Machine-learning estimates, not calculations

At the estimated HSE06 level, the N_O-Fe_i complex in polar orthorhombic HfO2 shows a neutral-state association energy of 2.3 eV. According to ML-estimated HSE06, the Cu interstitial as a nearest neighbour of the N_i defect in diamond cubic Si (space group Fd-3m) has a complex binding energy with E_F at mid-gap of 1.19 eV. At the estimated HSE06 level, the Hf_Ga-Na_i complex in wurtzite GaN shows a charge-neutral pair binding energy of -0.38 eV. According to surrogate HSE06, a C atom at an interstitial site paired with a Li interstitial in rutile SnO2 has an association energy for C_i(0) + Li_i(+1) + e⁻ → C_i–Li_i(0) of 0.63 eV. According to estimated HSE06, substitutional Y on the Ga site next to Ge at a site normally held by Ga in In0.5Ga0.5As, with In and Ga in alternate (001) planes (the real alloy is mostly random) has a binding energy evaluated at mid-gap of 0.01 eV. At the surrogate HSE06 level, a complex of N on the O sublattice and Ba at a site normally held by Zr at nearest-neighbour separation in monoclinic ZrO2 shows a fixed-charge binding energy (q = 0) of 1.82 eV. According to ML-predicted HSE06, Zn on Ca's site next to a vacancy of Ca in α-CaF2 has a fixed-charge binding energy for Zn_Ca(+1) + v_Ca(0) → Zn_Ca–v_Ca(+1) of 0.73 eV. According to ML-estimated HSE06, the Be_Zr-Y_Hf complex in HfZrO4 (space group Pc) (an ordered alloy) has a binding energy (positive if they attract) (Be_Zr(-2) + Y_Hf(-1) → Be_Zr–Y_Hf(-3)) of -0.03 eV. According to estimated HSE06, the K_Al-Be_i complex in α-Al2O3 (space group R-3c) has a neutral complex dissociation energy of 10.81 eV. At the ML-estimated HSE06 level, a single H interstitial adjacent to one C atom in place of a host O atom in anatase TiO2 shows a binding energy (positive if they attract) (C_O(0) + H_i(+1) → C_O–H_i(+1)) of 0.9 eV. According to surrogate HSE06, Si on C's site next to interstitial Li in 4H-SiC has a binding energy (positive if they attract) (between neutral defects) of 0.36 eV. At the surrogate HSE06 level, the complex formed by an interstitial lithium atom and an interstitial vanadium atom in 2H-MoS2 shows a binding energy of the complex ((Li_i–vanadium_i)^1+ from Li_i^1+ + vanadium_i^0, positive = bound) of 0.16 eV. According to estimated HSE06, a complex of substitutional germanium on the gallium sublattice and the oxygen vacancy in crystalline InGaZnO4, with Ga and Zn ordered in rows has a fixed-charge binding energy (q = +3) of -0.87 eV. According to surrogate HSE06, interstitial Cl beside a V_O vacancy in cubic Sc2O3 (space group Ia-3) has a binding energy of the complex formed via v_O(0) + Cl_i(-1) → v_O–Cl_i(-1) of 0.89 eV. According to ML-predicted HSE06, a Br atom occupying an O site next to Sn on the In site in bixbyite In2O3 has a binding energy (positive if they attract) (Fermi level at mid-gap) of -0.59 eV. According to ML-HSE06, Zr in place of one Zn atom paired with a Cu atom at an interstitial site in wurtzite ZnO has a binding energy (Fermi level at mid-gap) of -0.88 eV.